Ag2HgZnCl4 (I-42m) | ML-r²SCAN | high-frequency dielectric constant ε∞ 3.90
cubic RbKSe (F4̄3m, No. 216) | ML-r²SCAN | ion-clamped dielectric constant (r²SCAN) 3.16
cubic Ba₂ScTaO₆ (Fm3̄m, No. 225) | ML-HSE | high-frequency dielectric constant ε∞ 4.28
CoSeO3·2H2O (P21/c) | ML-r2SCAN+U and HSE06 | high-frequency dielectric constant ε∞ 2.92